Surrogate-model predictions for materials that may not exist (not calculations).

## Cu (001) coating on YF3 (111)
ML-r2SCAN+rVV10 with HSE06 band edges results
n-type SBH: 4.02 eV

## interface between Co and AlN (000-1)
ML-r2SCAN results
interfacial energy per unit area (γ_int): 3.29 J/m^2

## trigonal strontium indium iridium oxide (SrInIrO6) [P312]
ML-r2SCAN results
estimated VBM–CBM gap: 0.00 eV

## monolayer PtS2 on Sn(101)
ML-r2SCAN+rVV10 with HSE06 band edges results
remark: this method failed a lab check
n-type SBH: 0.78 eV

## ML MoSSe (S side down)/TiC (100)
ML-r2SCAN+rVV10 with HSE06 band edges results
remark: this method failed a lab check
n-type SBH: 0.35 eV

## NaAg(CN)2 [C2/c]
ML-r2SCANh results
remark: without LO-TO splitting
highest optical phonon frequency at Γ: 2316 cm-1

## orthorhombic radium nickel oxide (Ra3Ni2O5) [Immm]
ML-r2SCAN+U results
electron effective mass: 1.22 m_0

## hexagonal Sr2Y3Zn8Co2 intermetallic [P63/mmc], (10-14) slab
ML-r2SCAN results
work function Φ: 3.03 eV

## rhombohedral Sr2Fe2Cd15 intermetallic [R-3m], (10-17) slab
ML-r2SCAN results
surface energy: 0.74 J/m^2

## bilayer Ca3Cu2O4Br2
ML-r2SCAN+rVV10 results
remark: this method failed a lab check
W_sep: 0.301 J/m^2

## monoclinic magnesium gallium chloride (MgGa2Cl8) [C2/c], (10-1) slab, from the bulk band edges
ML-HSE06 results
valence band maximum below the vacuum level: 9.02 eV

## tetragonal francium cerium fluoride (Fr2CeF6) [P42/mnm]
ML-r2SCAN results
formation energy: -3.59 eV/atom

## orthorhombic ThO2Br [Cmcm]
ML-r2SCAN+rVV10 and HSE06 results
ε(0): 15.4

## monoclinic scandium chromium iodide (ScCrI6) [C2]
ML-r2SCAN+U+rVV10 results
effective mass (holes): 1.23 m_0

## hexagonal scandium gallium sulfide (ScGaS3) [P61], S-on-Sc antisite (SSc), under the most favorable growth conditions for the defect
ML-r2SCAN+rVV10 with HSE06 band edges results
remark: further charges may be stable
midgap formation energy: 1.65 eV

## tetragonal Zr4InSn7 intermetallic [I-4m2]
ML-r2SCAN results
unscreened plasma frequency: 2.43 eV